Estimated by a model fitted to DFT

ML-predicted HSE06 run on monoclinic HfO2, Be_i interstitial beside In on the Hf site (remark: shallow levels aren't counted) finished: position of the -1/-2 level above the VBM = 5.6 eV